Estimated by a model fitted to DFT

When P63/mcm Y5Si3(0001) on I4/mmm In(101) is calculated with ML-r2SCAN+rVV10, the work of separation per unit area is 2.12 J m-2.